Machine-learning estimates, not calculations

compound	theory	separation work [J/m²]
Ti5Al2C3(0001)/Tm(0001) stack	ML-predicted r2SCAN+rVV10	3.19
BiInO3(100)/SrTiO3(100) stack	ML-predicted r2SCAN+rVV10	1.32